Read every value below as a machine-learned estimate of what the stated method would give, not as a calculation or measurement. Some random noise has been added.

Going by ML-predicted HSE06, the pairwise binding energy for Si (Fd-3m) containing a single S atom replacing Si and an extra Zn atom between lattice sites as nearest neighbours (remark: all defects neutral) should be 1.7 eV.
The entry for H on the As sublattice paired with substitutional Mg on the Al site at nearest-neighbour distance in AlAs records the ML-predicted HSE06 complex binding energy (sum of the two neutral formation energies minus that of the neutral pair) as 1.6 eV.
For the work of adhesion (energy per area to part the interface into relaxed surfaces, leaving the impurity where the energy is lower) of monoclinic tungsten trioxide-type WO3(001) covered first with 0.88 ML of N and then with Os(0001) (remark: not checked against measurements), ML-predicted r2SCAN yields 0.1 J/m².
For a layer of Ag(111) on a substrate of C49-type TiSi2(111) with an amount of N equivalent to 1/2 ML sandwiched between them (remark: not checked against measurements), the relaxed work of separation at the ML-predicted r2SCAN level of theory is about 0.8 J/m².
In the case of Ge on the Si sublattice at the junction of GdSi (FeB type) and Si(110) (remark: an idealized interface), the interface segregation energy (lowest-energy interface site minus semiconductor bulk site) from ML-predicted r2SCAN is 0.09 eV.
The ML-predicted r2SCAN+rVV10 result for the film-substrate work of separation (including relaxation, with the impurity remaining on the surface where it is more stable) of the Ag(001)/HfC(001) (rock salt structure) interface with P impurities at 4.7e14 cm⁻² (remark: this method has passed no lab check, and failed one on pairs that react) is 1.4 J/m2.
The ML-predicted HSE06 result for the pair binding energy of Cl at a site normally held by O with an extra H atom between lattice sites as its nearest neighbour in CeO2 (Fm-3m) (remark: all defects neutral) is about 0.6 eV.
ML-predicted HSE06 predicts the pairing energy (isolated neutral defects minus neutral pair, positive if bound) for a pair of adjacent defects in SiGe comprising an interstitial C atom and one vanadium atom in an interstitial position to be about 2.0 eV.
The short answer is that the ML-predicted r2SCAN impurity-modified work of separation for the interface between V(110) and bixbyite-type Y2O3(110) containing O at 0.92 monolayer coverage (remark: not checked against measurements) is 1.3 J/m2.
According to ML-predicted HSE06, the neutral-pair binding energy (positive when the pair is more stable than its separate neutral parts) for a vacancy left by a missing O atom next to an interstitial Li atom in rutile GeO2 equals 0.26 eV.
ML-predicted r2SCAN puts the relaxed work of adhesion for Re(0001) on tugarinovite-type MoO2(-101) with C at a coverage of 0.38 ML where the two meet (remark: not checked against measurements) at about 1.42 J/m².
